Estimates for ideal, clean interfaces

With ML-estimated r²SCAN+rVV10, we obtain for Ru (10-10) grown on YbIn (110) a work of separation of 3.4 J/m².

With ML-estimated r²SCAN+rVV10, we obtain for DyH2 (111) grown on tetragonal MoO2 (101) a work of separation of 2.6 J/m².